Machine-learning estimates, not calculations

- rock-salt CdO(100)/hexagonal WS2(0001) interface: estimated r2SCAN+rVV10 work of separation 0.5 J/m²
- hexagonal Co(0001)/hexagonal AlN(10-10) interface: estimated r2SCAN+rVV10 (remark: this method failed a lab check: work of separation) work of separation 2.3 J/m²
- orthorhombic TcP3(100)/tetragonal CaMoO4(101) interface: estimated r2SCAN+rVV10 work of separation 0.5 J/m²
- hexagonal Zr5Si3(10-10)/bcc V(110) interface: estimated r2SCAN+rVV10 work of separation 4.3 J/m²
- orthorhombic Ag2BaSnS4(010)/cubic AlAs(111)B interface: estimated r2SCAN+rVV10 work of separation 1 J/m²
- tetragonal ZrO2(001)/hexagonal BN(0001) interface: estimated r2SCAN+rVV10 work of separation 0.3 J/m²
- cubic Yb(111)/hexagonal ZnO(0001)A interface: estimated r2SCAN+rVV10 (remark: this method failed a lab check: work of separation) work of separation 3.3 J/m²
- film of Ga(010) on Si-terminated Ti3SiC2(0001) (312 MAX type): estimated r2SCAN+rVV10 (remark: this method has passed no lab check, and failed one on pairs that react) work of separation 2.1 J/m²
- hexagonal TaB2(0001)/cubic CdTe(111)A interface: estimated r2SCAN+rVV10 (remark: this method failed a lab check: work of separation) work of separation 2.1 J/m²
- P-31m SrSb2O6(10-11) on R-3 MgTiO3(01-12): estimated r2SCAN+rVV10 work of separation 1 J/m²
- Pm-3m ScF3(110) on R-3m CuCrO2(1-102): estimated r2SCAN+rVV10 work of separation 0.9 J/m²
- hexagonal WC(10-10)/bcc Na(110) interface: estimated r2SCAN+rVV10 work of separation 1.7 J/m²
- δ-NbN(100)/hexagonal NdGa2(0001) interface: estimated r2SCAN+rVV10 work of separation 2 J/m²
- cubic RbBr(100)/cubic Sc4C3(100) interface: estimated r2SCAN+rVV10 work of separation 0.7 J/m²
- cubic ScSb(100)/hexagonal NbN(10-10) interface: estimated r2SCAN+rVV10 work of separation 1.3 J/m²
- cubic TiW(111) [bcc (111)]/cubic AlP(111)B interface: estimated r2SCAN+rVV10 (remark: this method failed a lab check: work of separation) work of separation 3.6 J/m²
- Fm-3m SrF2(110) on Fm-3m NaBr(110): estimated r2SCAN+rVV10 work of separation 0.6 J/m²
- hexagonal Tc(10-11)/cubic Co2MnSi(110) interface: estimated r2SCAN+rVV10 work of separation 4.9 J/m²
- tetragonal CoPt(100)/orthorhombic Pd2B(010) interface: estimated r2SCAN+rVV10 work of separation 3.8 J/m²
- Imma Ca3GeO(121) on Cc Cu2SnS3(010): estimated r2SCAN+rVV10 work of separation 1.7 J/m²
- Fm-3m Th(111) on Pnma PtSi(100): estimated r2SCAN+rVV10 work of separation 3.7 J/m²
- monoclinic Ir4Si5(001)/fcc Pb(111) interface: estimated r2SCAN+rVV10 work of separation 2 J/m²
- orthorhombic TiGe2(111)/tetragonal VNi3(001) interface: estimated r2SCAN+rVV10 work of separation 3.7 J/m²
- Heusler Co2MnGe(100)/cubic TaN(100) interface: estimated r2SCAN+rVV10 work of separation 3.4 J/m²
- P63/mmc V2AlC(0001) on Fd-3m ZnAl2O4(111): estimated r2SCAN+rVV10 (remark: this method failed a lab check: work of separation) work of separation 3.4 J/m²
- film of V(110) on IrO2(100) (rutile type): estimated r2SCAN+rVV10 (remark: this method has passed no lab check, and failed one on pairs that react) work of separation 6 J/m²
- tetragonal TlInSe2(211)/tetragonal GeO2(110) interface: estimated r2SCAN+rVV10 work of separation 0.6 J/m²
- P6/mmm MgB2(0001) on Fm-3m Co2MnSi(111): estimated r2SCAN+rVV10 work of separation 4.9 J/m²
- orthorhombic SrZrO3(001)/tetragonal AgGaS2(101) interface: estimated r2SCAN+rVV10 work of separation 1.3 J/m²
- Pnma LaRhO3(001) on Fd-3m ZnAl2O4(110): estimated r2SCAN+rVV10 work of separation 3.1 J/m²
- Fm-3m Pt(111) on Pm-3m CsPbCl3(100): estimated r2SCAN+rVV10 (remark: this method failed a lab check: work of separation) work of separation 0.9 J/m²
- hexagonal LaGa2(10-12)/tetragonal K2MgH4(001) interface: estimated r2SCAN+rVV10 (remark: this method failed a lab check: work of separation) work of separation 0.6 J/m²